Neural-network predictions for real and hypothetical materials (not simulated directly):

[ML-r2SCAN with HSE06's shift] amorphous Ga0.59S0.18Ge0.13Te0.1 (remark: a learned potential made the glass; this method failed a lab check): estimated Tauc band gap = 0.79 eV